Estimates for ideal, clean interfaces

When CdTe(100) (F-43m) with a TaAs2(20-1) (C2/m) overlayer is calculated with ML-predicted r2SCAN+rVV10 (remark: this method failed a lab check: work of separation), the work of separation is 0.48 J/m².